Predictions of a model fitted to DFT for real and hypothetical materials (not simulated directly).

We ran ML-r2SCAN+rVV10 on the LuCdAsSe(210) surface (space group Pnma) and found that its surface energy is 0.71 J/m².